Output of a DFT surrogate for real and hypothetical materials (not calculations)

ML-DFT-r2SCAN predicts that amorphous 26.6Al2O3-50.6SiO2-22.8MgO (mol%) (remark: a learned potential made the glass) has a form. energy of -3.00 eV/atom.

ML-r²SCAN+D3 predicts that amorphous As9Ga6Se85 (remark: a learned potential made the glass) has a form. energy of -0.02 eV/atom.

ML-r²SCAN+D3 gives amorphous Ge16Se62S22 (remark: a learned potential made the glass) a form. energy of -0.05 eV/atom.

ML-r²SCAN+D3 predicts that a-Ge14Ga16S60Se10 (remark: a learned potential made the glass) has a form. energy of -0.33 eV/atom.

ML-DFT-r2SCAN gives amorphous Si46Sr35Mg19 oxynitride with 23% N (remark: a learned potential made the glass) a form. energy of -2.63 eV/atom.

ML-DFT-r2SCAN predicts that a-La0.5Si0.5O1.5N0.167 (remark: a learned potential made the glass) has a form. energy of -3.17 eV/atom.

ML-r²SCAN+D3 predicts that As12Sb24Ga64 amorphous alloy (remark: a learned potential made the glass) has a form. energy of -0.27 eV/atom.

ML-r²SCAN+D3 predicts that a-Ge32As10Te40Si18 (remark: a learned potential made the glass) has a form. energy of 0.07 eV/atom.

ML-DFT-r2SCAN gives amorphous Se44Ta43Mg13 oxide (remark: a learned potential made the glass) a form. energy of -2.34 eV/atom.

ML-DFT-r2SCAN gives amorphous 65SiO2-23SrO-12MgO (mol%) (remark: a learned potential made the glass) a form. energy of -3.03 eV/atom.

ML-DFT-r2SCAN gives a-Ge0.95Mg0.05O1.725N0.15 (remark: a learned potential made the glass) a form. energy of -1.99 eV/atom.

ML-r²SCAN+D3 predicts that amorphous Si29Sb11Ge6S29Se25 (remark: a learned potential made the glass) has a form. energy of -0.34 eV/atom.

ML-DFT-r2SCAN gives amorphous 58SiO2-28.4MgO-13.6Al2O3 (mol%) (remark: a learned potential made the glass) a form. energy of -2.97 eV/atom.

ML-DFT-r2SCAN predicts that a-Y0.35Si0.32Mg0.26Sc0.07O1.19N0.227 (remark: a learned potential made the glass) has a form. energy of -2.98 eV/atom.

ML-r²SCAN+D3 predicts that a-Ge21As32Se34Te13 (remark: a learned potential made the glass) has a form. energy of -0.01 eV/atom.

ML-DFT-r2SCAN gives amorphous 70.4SiO2-23.5La2O3-6.2TiO2 (mol%) (remark: a learned potential made the glass) a form. energy of -3.27 eV/atom.

ML-DFT-r2SCAN predicts that amorphous 98.5SiO2-1.5Al2O3 (mol%) (remark: a learned potential made the glass) has a form. energy of -2.92 eV/atom.

ML-r²SCAN+D3 gives amorphous Sb28S18Se54 (remark: a learned potential made the glass) a form. energy of -0.10 eV/atom.

ML-r²SCAN+D3 predicts that a-Sb33As33Se34 (remark: a learned potential made the glass) has a form. energy of -0.05 eV/atom.

ML-DFT-r2SCAN predicts that a-Al0.62Si0.28La0.1O1.406N0.156 (remark: a learned potential made the glass) has a form. energy of -2.92 eV/atom.

ML-r²SCAN+D3 predicts that a-As17Si18Ga9Ge45S11 (remark: a learned potential made the glass) has a form. energy of -0.16 eV/atom.

ML-r²SCAN+D3 predicts that amorphous As14Ge6S80 (remark: a learned potential made the glass) has a form. energy of -0.03 eV/atom.

ML-r²SCAN+D3 predicts that a-As22Ga10Sb16O52 (remark: a learned potential made the glass) has a form. energy of -1.27 eV/atom.

ML-r²SCAN+D3 gives a-As47Si10Se39S4 (remark: a learned potential made the glass) a form. energy of -0.09 eV/atom.